formula & space group & case & method & remark & result \\
\hline
MgRbBr₃ & P6₃/mmc & - & ML-r2SCAN+U+rVV10 and HSE06 & - & integrated IR intensity (strongest peak) 326 km/mol \\
RuFeBa₄O₈ & Cmmm & - & ML-r2SCAN+U & - & vibrational free energy at 1000 K -294 meV/atom \\
Sc2RhZrAl4 & Amm2 & - & ML-r2SCAN & - & C11 165 GPa \\
Cu2AuO4 & C2/m & - & ML-r2SCAN & - & saturation magnetization 0.021 T \\
PdCaRa₃O₆ & R3̄c & - & ML-r2SCAN & - & electron DOS mass m_de 11.1 m_e \\
amorphous Ta68Sc32 oxide & - & - & ML-r2SCAN+rVV10 & a learned potential made the glass & mean bond length 2.020 angstrom \\
AmFeCaNaO₆ & F4̄3m & - & ML-r2SCAN+U & - & predicted lowest direct bandgap 0.65 eV \\
Ba₂Ge₃AgSn₄ & P4̄m2 & - & ML-r2SCAN & - & root mean square (RMS) electron velocity on the Fermi surface 7.50 ×10⁵ m/s \\
Y6Th5Sc16In3N24 & P1 & - & ML-r2SCAN & - & high-frequency edge of the phonon DOS 625 1/cm \\
CuAu₃ (110) (Pm3̄m)/SrIn₂O₄ (001) (Pnma), lattice match 3 & - & - & ML-r2SCAN+rVV10 & - & interface dipole Δ 0.70 eV \\
Ba2Y(BO3)2Br & P21/m & - & ML-r2SCAN+SOC & - & bandgap (r2SCAN, SOC included) 4.78 eV \\
AuSbS₂ & I4̄2d & - & ML-r2SCAN shifted to the HSE06 gap & - & direct absorption onset at α = 10 μm⁻¹ 2.00 eV \\
InGa₅NiP₆Rh₃ & P31m & - & ML-r2SCAN & - & absorption cross section per unit volume of a small sphere in water from 700 to 1350 nm 6.14 μm²/μm³ \\
Ho2Co(SO4)2(UO3)2 & P-1 & at 300 K & ML-r2SCAN+U & - & 90% thermal conductivity accumulation frequency 194 1/cm \\
Sc₁₂B₃Sb₁₀N₅ & C2 & for T = 300 K & ML-r2SCAN & - & median speed of heat-carrying phonons 2.38 km/s \\
Au₃CuS₂ & R3̄m & - & ML-r2SCAN+SOC & - & spin splitting of the conduction band 0.0 meV \\
lithium titanyl arsenate & Pnma & - & ML-r2SCAN & - & vibrational free energy at 298 K 53 meV/atom \\
La6Mn2Sn5Mo & P-43m & - & ML-r2SCAN & - & product of resistivity and mean free path 69 ×10⁻¹⁶ Ω m² \\
C₁₇H₁₈F₂O & P2₁ & - & ML-r2SCAN+rVV10 & - & hole density-of-states effective mass 10.3 m_e \\
Sc₂SnH₈C₉O₇ & P4₁22 & - & ML-r2SCAN & - & maximum phonon gap 1545 1/cm \\
ZrCsLiF₆ & P3̄1c & - & ML-r2SCAN & - & c-axis hole effective mass 16.4 m_e \\
SiGa & P3̄1m & - & ML-r2SCAN+rVV10 and r2SCAN & - & binding energy of the electron polaron 4 meV \\
Ta₃YO₉ & P2₁/m & - & ML-r2SCAN & - & κ_L,min 1.32 W m⁻¹ K⁻¹ \\
NiCo₄Ta & F4̄3m & - & ML-r2SCAN & - & root mean square (RMS) electron velocity on the Fermi surface 2.12 ×10⁵ m/s \\
Pu₂KRb₂I₉ & P321 & - & ML-r2SCAN shifted to the HSE06 gap+SOC & - & Δn at 589 nm 0.0180 \\
Al₁₅BN₁₆ & P3m1 & - & ML-HSE06 & - & electronic zero-frequency reflectivity R(0) 0.117 \\
La₁₂Si₂Te₁₂P₃Pt₃ & P1̄ & - & ML-r2SCAN+rVV10 & probably metallic, and in good metals electrons carry most of the heat & κ_L,min 0.453 W m⁻¹ K⁻¹ \\
YMgZnGa2 & I-4m2 & - & ML-r2SCAN & - & electronic DOS at the Fermi energy 0.229 per eV per atom \\
AuLaCaSe₃ & Cmcm & - & ML-HSE06 & - & predicted lowest direct bandgap including spin-orbit interaction 1.86 eV \\
LiF (100) (Fm3̄m)/YPt₃ (100) (Pm3̄m) & - & - & ML-r2SCAN+rVV10 & - & shortest interatomic distance across the interface 2.43 angstrom \\
Ir₄GaSi₂Ge₄ & I4̄2m & - & ML-r2SCAN & - & cohesive energy per atom with spin-orbit coupling (SOC) 5.20 eV per atom \\
IrNi2GaN & P4/mmm & - & ML-r2SCAN & - & lowest free-carrier plasma energy 3.49 eV \\